C10N20Si70 glass (ρ = 2.630 g/cm³) by ML-r2SCAN+rVV10 (remark: a learned potential made the glass) => Young's modulus (Y) 168 GPa
Sc5BTe4 (I4) by ML-r2SCAN+rVV10 => shear modulus 42 GPa
ScReO5 (C2221) by ML-PBE0 => estimated E_g 4.7 eV
In2Ba4Te2Se5 (Pnma, no. 62) by ML-r2SCAN+rVV10 => shear modulus 18 GPa